To the reader: each result here is what a machine-learned model estimates the named functional would give, not a calculation or measurement. Some random noise has been added.

What does estimated r2SCAN give for the relaxed film-substrate work of separation of a film of Cr(110) on N-ended antiperovskite-type Ti3AlN(001) with 1.2e15 O atoms per square centimetre at the interface (remark: not checked against measurements)? 2.6 J/m2.
For reference, the estimated r2SCAN relaxed work of separation (impurity left on the energetically preferred surface) for an overlayer of Ti(0001) on fluorite-type CaF2(111) with Si at 11.2 atoms per nm² at the buried interface (remark: not checked against measurements) is 0.1 J/m².
For a system consisting of AlF3(10-10) (rhombohedral trifluoride structure) coated with Cu3Au(111), with 7.5 atoms/nm² of Cl at the boundary (remark: not checked against measurements), the estimated r2SCAN work of separation (relaxed, with the impurity staying on whichever surface gives the lower energy) is 0.0 J/m².
Note on Au(001) on In2O3(110) (bixbyite structure) with F at an areal density of 13.8 nm^-2 between them (remark: not checked against measurements): relaxed work of separation (cost per unit area of detaching the film, with the impurity on the more favourable face) with estimated r2SCAN is 1.0 J/m².
The estimated r2SCAN+rVV10 prediction for the impurity-modified work of separation of the Mo(110)/thortveitite-type Y2Si2O7(110) interface after the addition of 10.1 atoms of P per square nanometre (remark: this method failed a lab check: a work of adhesion's change between two substrates) is about 0.7 J/m2.
Estimated relaxed work of separation (impurity left on the energetically preferred surface) for an interface holding N at a coverage of 0.67 ML between Cu(001) and TiSi-ended Ti5Si3(0001) (Mn5Si3 structure) (remark: not checked against measurements) (estimated r2SCAN): 1.21 J/m².
Note on the In(101)/C40-type NbSi2(0001) interface after the addition of 6.3e14 O atoms per square centimetre (remark: not checked against measurements): relaxed work of separation with estimated r2SCAN is 0.70 J/m2.
The table lists the estimated r2SCAN interfacial work of separation (both surfaces relaxed, impurity retained by the one that binds it more strongly) for an interface holding 8.3e14 atoms/cm² of O between Sr(001) and rock salt-type ZrN(110) (remark: not checked against measurements) as 2.1 J/m2.
Q: What is the estimated r2SCAN impurity-modified work of separation for the In(101)/BaF2(111) (fluorite structure) interface after the addition of F at a dose of 1.1e15 cm^-2 (remark: not checked against measurements)? A: about 0.4 J/m².
If estimated r2SCAN+rVV10 is used for the Ag(111)-on-Sr-ended SrHfO3(010) (orthorhombic perovskite structure) interface carrying Mn at a dose of 3.5e14 cm^-2 (remark: this method failed a lab check: a work of adhesion's change between two substrates), the resulting work of adhesion (energy per area to part the interface into relaxed surfaces, leaving the impurity where the energy is lower) is about 1.6 J/m².
The impurity-modified work of separation obtained with estimated r2SCAN for the Cr(110)-on-KCl(110) (rock salt structure) interface carrying C at 0.17 monolayer coverage (remark: not checked against measurements) is 0.1 J/m2.
Applied to Sn(100) on LaGaO3(120) (orthorhombic perovskite structure) with 2.7 atoms/nm² of Al where the two meet (remark: this method failed a lab check: a work of adhesion's change between two substrates), estimated r2SCAN+rVV10 gives the relaxed separation work as 1.0 J/m².
Density functional theory with estimated r2SCAN puts the relaxed work of adhesion for the Ba(110)/MgSiN2(100) (β-NaFeO2 structure) junction incorporating N at a coverage of 1/2 ML (remark: not checked against measurements) at 1.67 J/m2.
For In(101) on fluorite-type BaF2(111) with 6.1e14 C atoms per square centimetre where the two meet (remark: not checked against measurements), the estimated r2SCAN relaxed adhesion energy (work per area to split the interface, minimized over which surface keeps the impurity) is 0.5 J/m².
The estimated r2SCAN+rVV10 prediction for the relaxed interfacial work of separation of Sn(100)/TaN(110) (rock salt structure) with B at a dose of 6.1e14 cm^-2 between film and substrate (remark: this method has passed no lab check, and failed one on pairs that react) is about 1.4 J/m².
With the estimated r2SCAN functional, the interfacial work of separation for Cu(111) in contact with β-YF3-type YF3(010) across an interface containing 1/3 ML of N (remark: not checked against measurements) works out to 0.4 J/m2.
The estimated r2SCAN relaxed separation work for Ir(001) in contact with rock salt-type VN(110) across an interface containing a sheet density of 6.3e14 N atoms per cm² (remark: not checked against measurements) is 2.0 J/m².
